# A fitted model's guesses for real and hypothetical materials (not simulated directly)

ML-r2SCAN predicts that zinc nickel iridium oxide (ZnNiIr4O8) (Fd-3m) has an absorptive part ε_2 of the interband dielectric function averaged from 800 to 2500 nm of 9.4.

ML-r2SCAN gives intermetallic Ir6NiSn (P4/mmm) an absorptive part ε_2 of the interband dielectric function averaged from 800 to 2500 nm of 68.0.

ML-r2SCAN predicts that Zr4Ir7Ge6 (Im-3m) has an absorptive part ε_2 of the interband dielectric function averaged from 800 to 2500 nm of 9.6.

ML-r2SCAN predicts that intermetallic RuAgAu4 (F-43m) has an absorptive part ε_2 of the interband dielectric function averaged from 800 to 2500 nm of 53.4.

ML-r2SCAN gives intermetallic Ce2MgGa3Al4 (P-4m2) an absorptive part ε_2 of the interband dielectric function averaged from 800 to 2500 nm of 40.5.

ML-r2SCAN gives W4Al17 (C2/c) an absorptive part ε_2 of the interband dielectric function averaged from 800 to 2500 nm of 23.2.

ML-r2SCAN gives ordered Y2Mg0.5Zn0.5Co (R-3m) an absorptive part ε_2 of the interband dielectric function averaged from 800 to 2500 nm of 26.3.

ML-r2SCAN gives intermetallic Ca2Zr4CuNi3 (I4/mmm) an absorptive part ε_2 of the interband dielectric function averaged from 800 to 2500 nm of 34.1.

ML-r2SCAN gives intermetallic FePd9In2 (P4/mmm) an absorptive part ε_2 of the interband dielectric function averaged from 800 to 2500 nm of 47.0.

ML-r2SCAN predicts that Mg3Zn2SnGePt2 (P42/nnm) has an absorptive part ε_2 of the interband dielectric function averaged from 800 to 2500 nm of 38.2.

ML-r2SCAN predicts that AsAlGe14 (Imma) has an absorptive part ε_2 of the interband dielectric function averaged from 800 to 2500 nm of 5.8.

ML-r2SCAN predicts that intermetallic VNi4Al3 (P4/mmm) has an absorptive part ε_2 of the interband dielectric function averaged from 800 to 2500 nm of 31.7.

ML-r2SCAN gives TaNbSnC (P63/mmc) an absorptive part ε_2 of the interband dielectric function averaged from 800 to 2500 nm of 37.5.

ML-r2SCAN predicts that intermetallic Ti2NbAl3Pd6 (Pm) has an absorptive part ε_2 of the interband dielectric function averaged from 800 to 2500 nm of 39.8.

ML-r2SCAN predicts that Al4Au3CuK2La2Sn4 (P-4m2) has an absorptive part ε_2 of the interband dielectric function averaged from 800 to 2500 nm of 20.4.

ML-r2SCAN gives ScPt3 (Pm-3m) an absorptive part ε_2 of the interband dielectric function averaged from 800 to 2500 nm of 19.7.

ML-r2SCAN predicts that intermetallic ScYAu2Ga2 (P-6m2) has an absorptive part ε_2 of the interband dielectric function averaged from 800 to 2500 nm of 25.9.

ML-r2SCAN predicts that intermetallic Y2FeAu3Al4 (P-4m2) has an absorptive part ε_2 of the interband dielectric function averaged from 800 to 2500 nm of 38.3.

ML-r2SCAN predicts that intermetallic BaLaAu4 (Immm) has an absorptive part ε_2 of the interband dielectric function averaged from 800 to 2500 nm of 24.8.

ML-r2SCAN gives intermetallic Ir2CuIn (Imm2) an absorptive part ε_2 of the interband dielectric function averaged from 800 to 2500 nm of 35.8.

ML-r2SCAN gives Mg2NiIn2 (Ibam) an absorptive part ε_2 of the interband dielectric function averaged from 800 to 2500 nm of 48.0.

ML-r2SCAN predicts that niobium nickel phosphide (NbNiP) (Pnma) has an absorptive part ε_2 of the interband dielectric function averaged from 800 to 2500 nm of 39.5.

ML-r2SCAN gives NbRhTe (P4/nmm) an absorptive part ε_2 of the interband dielectric function averaged from 800 to 2500 nm of 24.1.

ML-r2SCAN predicts that intermetallic La2MgRh4Ga (R-3m) has an absorptive part ε_2 of the interband dielectric function averaged from 800 to 2500 nm of 34.6.